Machine-learning estimates, not calculations

ML-r2SCAN+rVV10 gives the HgCdO2(11-1)/cubic C(111) interface a W_sep of 2.11 J m⁻².
ML-r2SCAN+rVV10 gives the HfMo2(111)/IrO2(101) interface a W_sep of 5.85 J m⁻².